Neural-network predictions for real and hypothetical materials (not simulated directly):

Crystal & Theory & Remark & n-type SBH [eV] \\
\hline
monolayer phosphorene on In(001) & ML-r2SCAN+rVV10 with HSE06 band edges & this method failed a lab check & 0.35 \\